Machine-learning estimates, not calculations

ML-predicted r2SCAN+rVV10 run on SrPd2 (110) grown on MgCu2 (110) finished: work of separation = 2.97 J m-2
ML-predicted r2SCAN+rVV10 run on CuPd (110)/Al-ended 211 MAX-structured Nb2AlC (0001) interface (remark: this method has passed no lab check, and failed one on pairs that react) finished: work of separation = 4.25 J m-2
ML-predicted r2SCAN+rVV10 run on MgCu2 (110) grown on Nb (110) finished: work of separation = 3.26 J m-2
ML-predicted r2SCAN+rVV10 run on Pt5Se4 (001) grown on Ni (111) finished: work of separation = 2.39 J m-2
ML-predicted r2SCAN+rVV10 run on TaAs2 (10-1) grown on CrO2 (100) finished: work of separation = 1.14 J m-2
ML-predicted r2SCAN+rVV10 run on VIr3 (110) grown on Ni2Ge (100) finished: work of separation = 4.55 J m-2
ML-predicted r2SCAN+rVV10 run on Sr2Nb2O7 (010) grown on LaTaO4 (100) finished: work of separation = 1.56 J m-2
ML-predicted r2SCAN+rVV10 run on P-6m2 MoC(10-10) on P42/mnm MoO2(100) finished: work of separation = 1.61 J m-2